Estimated by a model fitted to DFT

Q: What does estimated HSE06 give for one Y atom in place of a host Si atom and the O_i defect on neighbouring sites in alpha-quartz SiO2 (P3221) (remark: shallow levels aren't counted)?
A: The position of the 0/-1 level above the VBM is 2.98 eV.

Q: What does ML-HSE06 give for Ca on Al's site next to Hf on Al's site in sapphire (Al2O3) (remark: shallow levels aren't counted)?
A: The (+1/0) level measured from the valence band maximum is 0.67 eV.

Task: estimate the surrogate HSE06 result for an interstitial C atom next to Y substituting for Si in hafnon, HfSiO4 (remark: shallow levels aren't counted).
Answer: transition level above valence band (+1/0) 3.33 eV

Q: What does ML-HSE06 give for W on Ca's site next to interstitial O in CaF2 (Fm-3m) (remark: shallow levels aren't counted)?
A: The -3/-4 level relative to the VBM is 9.33 eV.

Q: What does ML-predicted HSE06 give for an interstitial H atom and an interstitial Ni atom side by side in rutile GeO2 (remark: shallow levels aren't counted)?
A: The +2/+1 ionization level above the VBM is 2.41 eV.

Q: What does estimated HSE06 give for the P_Si-Re_Si complex in β-Si3N4 (remark: shallow levels aren't counted)?
A: The +3/+2 ionization level above the VBM is 0.23 eV.

Task: estimate the estimated HSE06 result for Ta on B's site next to a vacancy of B in cubic BAs (F-43m) (remark: shallow levels aren't counted).
Answer: thermodynamic charge transition level (-1/-2) from the valence band 1.81 eV

Q: What does estimated HSE06 give for interstitial Co paired with Mo substituting for W at nearest-neighbour distance in 2H-WSe2 (remark: shallow levels aren't counted)?
A: The +1/0 level, VBM-referenced is 1.34 eV.

Task: estimate the ML-HSE06 result for the Mg_Si-F_i pair in zinc-blende SiC (remark: shallow levels aren't counted).
Answer: E(-2/-3) − E_VBM 2.1 eV

Task: estimate the surrogate HSE06 result for a complex of manganese on the germanium site and oxygen on the silicon site in zinc-blende SiGe (F-43m) (an ordered alloy) (remark: shallow levels aren't counted).
Answer: ε(0/-1) − E_V 0.66 eV

Q: What does surrogate HSE06 give for Mo on In's site next to interstitial Mn in bixbyite In2O3 (remark: shallow levels aren't counted)?
A: The +2/+1 ionization level above the VBM is 2.24 eV.

Task: estimate the ML-predicted HSE06 result for a complex of Sn at a site normally held by Al and substitutional As on the N site at nearest-neighbour separation in wurtzite AlN (P63mc) (remark: shallow levels aren't counted).
Answer: energy of the +2/+1 transition above the valence band top 0.59 eV

Task: estimate the surrogate HSE06 result for the O_La-V_O pair in rhombohedral LaAlO3 (remark: shallow levels aren't counted).
Answer: -3/-4 ionization level above the VBM 4.7 eV

Task: estimate the estimated HSE06 result for the 1NN complex of Ta occupying one Ga site with Te occupying one As site in In0.5Ga0.5As, with In and Ga in alternate (001) planes (the real alloy is mostly random) (remark: shallow levels aren't counted).
Answer: +2/+1 charge-state transition energy above the VBM 0.15 eV

Task: estimate the ML-predicted HSE06 result for gallium substituting for cadmium beside bromine replacing a tellurium atom in zinc-blende CdTe (remark: shallow levels aren't counted).
Answer: +2/0 thermodynamic level (from VBM) 1.37 eV

Q: What does ML-estimated HSE06 give for a complex of substitutional Y on the Zr site and the Cd-on-Zr substitution at nearest-neighbour separation in monoclinic ZrO2 (remark: shallow levels aren't counted)?
A: The location of ε(-1/-3) above the valence band edge is 1.55 eV.